These calculated values have been blurred a little, so none is exact.

In the approximate r2SCAN+rVV10 with HSE06 band edges description of the PtF$_4$ (100) [Fdd2]/In$_6$WO$_{12}$ (0001) [R$\bar{3}$] heterointerface, the band offset VBM(PtF$_4$) − VBM(In$_6$WO$_{12}$) is about -1.01 eV.
Going by approximate HSE, the E(4+/2+) - E$_{VBM}$ for substitutional Si on the Zn site paired with substitutional Sn on the Zn site in wurtzite ZnO (P6$_3$mc, no. 186) (remark: Si_Zn–Sn_Zn(+4) may not be converged) should be about 1.09 eV.
For vacancy-assisted diffusion of substitutional Fe on Sc sites in Sc$_2$O$_3$ (Ia$\bar{3}$, no. 206, bixbyite, 3- charge state, unpaired electrons: 5), the approximate r²SCAN 3D migration energy barrier E$_m$ is 2.49 eV.
Within the approximate HSE approximation, the metastable E(-/2-) - E$_{VBM}$ for substitutional Ba on the Hf site paired with an interstitial Cu atom in baddeleyite-type HfO$_2$ takes the value about 5.84 eV.
Applied to interstitial In in the amorphous film of an a-Ti$_{0.50}$(Si,Ge)0.50/Si$_{0.5}$Ge$_{0.5}$ contact (site 3, 4 Ti, 3 Ge and 3 Si neighbors, sample 17), approximate HSE06 with spin–orbit coupling gives the energy of segregation from the bulk as about -1.94 eV.
For substitutional F on the O site paired with substitutional Ga on the Ge site in rutile GeO$_2$ (P4$_2$/mnm, no. 136), the approximate HSE binding energy E$_b$ (neutral defects, energy released on pairing) is about 4.08 eV.
The approximate r²SCAN value of the partitioning energy (bulk Ge minus bulk Si) for interstitial sodium at the interface of germanium grown on (110)-oriented silicon (1.59×10¹⁴ cm⁻²) is about -0.23 eV.
System: In0.75Ga0.25As0.5P0.5/In0.8125Al0.1875P on InP(001); functional: approximate HSE06 with spin–orbit coupling; band offset CBM(In$_{0.8125}$Al$_{0.1875}$P) − CBM(In$_{0.75}$Ga$_{0.25}$As$_{0.5}$P$_{0.5}$): about 0.71 eV.
The approximate HSE result for the binding energy E$_b$ (Fermi energy at the conduction band edge, energy released on pairing) of Al on Si's site next to interstitial F in α-quartz SiO2 (P3221) (remark: Al_Si–F_i can rearrange into a lower defect; F_i can rearrange into a lower defect) is -1.13 eV.
